Li6Al2Pd (P-3m1)
functional: ML-DFT-r2SCAN
bulk resistivity at room temperature: 14.2 μΩ cm

InGaAs2–Sc0.8Zn0.2O1.4 interface
functional: ML-r2SCAN with hybrid band edges
remark: a learned potential made the glass; this method failed a lab check
conduction-edge offset (Sc0.8Zn0.2O1.4 minus InGaAs2): 2.56 eV

Ca4Np2NbSbO12 (P21/c)
functional: ML-r2SCAN+U
E_form: -3.14 eV/atom

Ga17Sb17S66 glass (at.%)
functional: ML-r2SCAN+D3
remark: a learned potential made the glass
ΔE_form: -0.34 eV/atom

TbPmY2B4O12 (P-1)
functional: ML-DFT-r2SCAN
E_form: -3.35 eV/atom

I4mm Pb2ZrTiO6(100) [perovskite (110)] on I4/mmm Ca4Bi2O(001)
functional: ML-r2SCAN+rVV10 with HSE06 band edges
valence band offset of Pb2ZrTiO6 with respect to Ca4Bi2O: -3.15 eV

non-crystalline Fe49Ni32Si19 (at.%)
functional: ML-DFT-r2SCAN
remark: a learned potential made the glass
per-atom formation energy: -0.11 eV/atom

Sr4Ta3VO12(201) slab (P4/mnc, #128)
functional: ML-DFT-r2SCAN
surface energy γ: 1.28 J m-2

Ga2AsP(110) with an AuPb2 overlayer
functional: ML-DFT-r2SCAN
interface energy: 0.73 J m-2

1L-ZrS2 contacted by Mo(111)
functional: ML-r2SCAN+rVV10 with HSE06 band edges
remark: this method failed a lab check
φBn: 0.53 eV

SrCuSeF (P4/nmm, #129), Sr-site Eu, under the most favorable growth conditions for the defect
functional: ML-r2SCAN with HSE06 band edges
remark: further charges may be stable
formation energy (EF = Eg/2): 0.23 eV

Tl2Pt3SnSe6 (P-3m1)
functional: ML-DFT-r2SCAN
remark: without LO-TO splitting
maximum zone-center phonon frequency (no LO-TO splitting): 220 cm⁻¹

TiTaBN (P4/mmm, #123)
functional: ML-DFT-r2SCAN
shear modulus G: 200 GPa

LiZn8Cu7As8S8 (P1)
functional: ML-r2SCAN+rVV10
estimated bandgap: 0.12 eV

ordered Sn0.75Ge1.25S3 (P2_1, #4)
functional: ML-TASK
estimated bandgap: 2.41 eV

Ba2Sc2Se5 (Pnma)
functional: ML-HSE06+D3
E_form: -2.11 eV/atom

1L-HfS2 contacted by Cu(111)
functional: ML-r2SCAN+rVV10
work of adhesion W_adh for rigid separation: 0.96 J m-2

ScCrGa2 (Fm-3m, #225)
functional: ML-r2SCAN, quasi-harmonic to first order
αV/3 at 300 K (r2SCAN): 16.3 10⁻⁶/K

La4ZnSe2S (P2/m, #10)
functional: ML-DFT-r2SCAN
shear modulus G: 31.9 GPa

Ca3AlP3 (Pnma)
functional: ML-DFT-r2SCAN
total (electronic + ionic) dielectric constant: 15.6

hafnium metal (P6_3/mmc, #194), dilute-limit Ag incorporation
functional: ML-DFT-r2SCAN
solution energy E_sol (elemental solute reference): 0.45 eV

FeRe5O3 (P2_1, #4)
functional: ML-DFT-r2SCAN
E_form: -0.76 eV/atom

Ta2O5–Al2O3–SiO2–La2O3 glass (37.3 mol% Ta2O5, 28.8 mol% Al2O3, 30.5 mol% SiO2, 3.4 mol% La2O3)
functional: ML-DFT-r2SCAN
remark: a learned potential made the glass
static dielectric constant ε0: 10.9

NiPd2As4 (C2/m, #12)
functional: ML-DFT-r2SCAN
estimated bandgap: 0.00 eV

Mo2Sn2Ca(0001) slab (P6_3/mmc, #194)
functional: ML-RPBE
energy of adsorption of CO (GGA-RPBE): -1.18 eV

Rb2LiTlCl6 (Fm-3m)
functional: ML-DFT-HSE06
estimated bandgap: 2.92 eV

Y18Al3Pd4S8 (P4/mmm, #123)
functional: ML-r2SCAN+rVV10
unscreened plasma frequency: 2.16 eV

Ge26Te45Se29 glass (at.%)
functional: ML-r2SCAN+rVV10
remark: a learned potential made the glass
per-atom formation energy: -0.04 eV/atom

Ga21Ge23Te20Se32S4 glass (at.%)
functional: an ML model of a learned potential
specific mass: 4.81 g/cm³

Mg2CdO3 (I4/mmm, #139), O vacancy migration, ion charge: -2, path: the easiest
functional: ML-r2SCAN on a learned potential's paths
migration energy ΔEm: 1.24 eV

Y5AgSe8 (I-4)
functional: ML-DFT-r2SCAN
CBM effective mass: 0.92 m_e

Zr2TcLi (Fm-3m)
functional: ML-DFT-r2SCAN
K0: 112 GPa